Formula & Symmetry & Case & Theory & Remark & Result \\
\hline
Ga₀.₈₇₅Al₀.₁₂₅As/ZnS₀.₅₆₂₅Se₀.₁₈₇₅Te₀.₂₅ heterojunction on a (001) GaAs substrate & - & - & ML-HSE06 with spin–orbit coupling & this method failed a lab check & hole barrier from the first layer into the second 0.6 eV \\
PbB2Se4 & I422 & (310) surface, from the bulk band edges & ML-HSE06 & - & ionization potential 5.9 eV \\
monoclinic C₁₂H₆N₄ & C2/c & (010) slab & ML-r²SCAN & - & ionization potential 6.1 eV \\
TeSe2 & R-3m & N on Se's site, in the growth that favours it most & ML-r²SCAN+rVV10 with HSE06 band edges & further charges may be stable & formation energy with Fermi level in mid gap 3.3 eV \\
Pn-3m SiC2N4(110) on Pnma NaMgF3(010) & - & - & ML-r²SCAN+rVV10 with HSE06 band edges & - & valence offset (film less substrate) 2.1 eV \\
orthorhombic CaZnS₂ & Pna2₁ & - & ML-r²SCAN & - & hole mass 2.1 m_e \\
AgCaCuSn2Te4 & R3m & - & ML-HSE06 & - & estimated band gap 0.9 eV \\
β-In₀.₅Al₀.₅GaO₃/β-Ga₁.₇₅Al₀.₂₅O₃ heterojunction on a (001) β-Al₀.₅Ga₁.₅O₃ substrate & - & - & an ML model of a dielectric-dependent hybrid with spin–orbit coupling & this method failed a lab check & electron barrier from the first layer into the second 0.3 eV \\
amorphous N2O5 on 4H-SiC & - & - & ML-r²SCAN with hybrid band edges & a learned potential made the glass; this method failed a lab check & electron barrier 2.1 eV \\
K₂SnCl₆(110) deposited on Rb₂S₅(001) & - & - & ML-r²SCAN+rVV10 with HSE06 band edges & - & valence offset (film less substrate) -2.9 eV \\
amorphous Ga₀.₆₂Sn₀.₂₈In₀.₁O₁.₆₄ & - & - & ML-r²SCAN+rVV10 & a learned potential made the glass & formation energy -1.9 eV/atom \\
monoclinic TbZn₄InN₂O₄ & P2₁/c & temperature: 300 & ML-r²SCAN+rVV10 & - & mean lattice thermal conductivity with one isotope of each element at 300 K by the Boltzmann equation in r2SCAN 8 W/(m K) \\
1L-PbI₂/Pb(100) interface & - & - & ML-r²SCAN+rVV10 with HSE06 band edges & this method failed a lab check & electron barrier -0.2 eV \\
RhO₂ on AlGaAs₂(001) & - & - & ML-r²SCAN & - & interface energy -5.0 J/m² \\
Al₀.₉₃₇₅In₀.₀₆₂₅Sb/In₀.₀₆₂₅Al₀.₉₃₇₅As₀.₅₆₂₅Sb₀.₄₃₇₅ heterojunction on a (001) In₀.₁₂₅Al₀.₈₇₅Sb substrate & - & - & ML-HSE06 with spin–orbit coupling & this method failed a lab check & hole barrier from the first layer into the second 0.1 eV \\
ZrRh₃(100)/Gd₃BO₆(110) (Cmc2₁) stack & - & - & ML-r²SCAN+rVV10 with HSE06 band edges & this method failed a lab check; 4f levels left out & electron barrier 2.3 eV \\
tetragonal Nd₂WO₆ & I4₁/acd & Zr on the Nd site & ML-r²SCAN with HSE06 band edges & further charges may be stable; 4f levels left out & transition level above valence band (+1/0) 3.6 eV \\
monoclinic LuAs₃O₉ & P2₁/m & - & ML-r²SCAN & - & static dielectric constant 8 \\
tetragonal NaYTe₂ & I-42d & - & ML-r²SCAN & - & estimated band gap 2.5 eV \\
amorphous Sn₀.₇₉Ga₀.₁₄Si₀.₀₇O₁.₉₃ & - & - & ML-r²SCAN with HSE06's shift & a learned potential made the glass; this method failed a lab check & estimated Tauc gap 2.4 eV \\
Gd6Sc4Zn53Au16 & I4mm & - & ML-PBEsol & - & bulk modulus 106 GPa \\
CrTi2S4 & Fd-3m & - & ML-HSE06 & - & estimated band gap 0.0 eV \\
Cs2Hf2O5 & C2/m & (110) surface, from the bulk band edges & ML-r²SCAN & - & ionization potential 4.3 eV \\
WCu3F9 & P21/m & (10-2) surface & ML-r²SCAN & - & work function 5.7 eV \\
A15 Cr & - & dilute Rh impurity & ML-r²SCAN & - & heat of solution from its element 0.1 eV \\
Hg0.5625Mg0.4375Se/ZnTe on Mg0.5Cd0.5Te(001) & - & - & ML-HSE06 with spin–orbit coupling & this method failed a lab check & hole barrier from the first layer into the second -0.6 eV \\
orthorhombic ScAuIn₂ & Cmcm & - & ML-r²SCAN & - & resistivity at 300 K 33 μΩ cm \\
Pb₀.₅Ca₀.₅SnO₃/KTaO₃ heterojunction on a (001) PbHf₀.₂₅Ti₀.₇₅O₃ substrate & - & - & an ML model of a dielectric-dependent hybrid with spin–orbit coupling & this method failed a lab check & hole barrier from the first layer into the second 0.8 eV \\
orthorhombic Cs₃Rb₂Ag₅I₁₀ & Pnn2 & - & ML-G0W0 with spin-orbit coupling & - & estimated band gap 3.6 eV \\
triclinic C₃₂H₂₆MgF₆N₄O₆ & P-1 & - & ML-r²SCAN+rVV10 & - & formation energy -0.4 eV per atom \\
tetragonal NaOH & P4/nmm & (001) slab & ML-r²SCAN & - & ionization potential 4.7 eV \\
Au(111)/PtSi(011) stack & - & - & ML-r²SCAN+rVV10 & this method failed a lab check & work of separation 2.3 J/m² \\